Source of all values: a machine-learned model estimating the named method's output, not calculations or measurements. Some random noise has been added.

The entry for a Si–Si defect pair (SiS–SiS) in 2H-tungsten disulphide (P6$_3$/mmc) records the ML-predicted HSE06 E$_b$ (> 0 is attractive) for neutral pair from neutral constituents as about 0.88 eV.
Note that the ML-predicted HSE06 binding energy (positive if they attract) (between neutral defects) for lithium in an interstitial position next to ruthenium in an interstitial position in zincblende InP is 1.2 eV.
Q: What is the ML-predicted HSE06 binding energy (neutral pair from neutral constituents, positive means attraction) for a F–O defect pair (F_O–O_i) in ceria (CeO2)? A: 1.5 eV.
This section concerns the first-neighbour pair formed by an adsorbed Sc atom and the O_Mo substitutional defect in 1L-MoTe2, whose pairing energy (isolated neutral defects minus neutral pair, positive if bound) in ML-predicted HSE06 is 3.8 eV.
System: the lanthanum–tungsten complex (LaHf–WZr) in monoclinic HfZrO4 (Pc, ordered mixed crystal); functional: ML-predicted HSE06; binding energy (positive if they attract) (between neutral defects): about 1.57 eV.
With exchange and correlation described by ML-predicted HSE06, the binding energy (positive if they attract) (between neutral defects) for a nearest-neighbor Sc(i)–Ag(i) pair in rutile germania is about 0.5 eV.
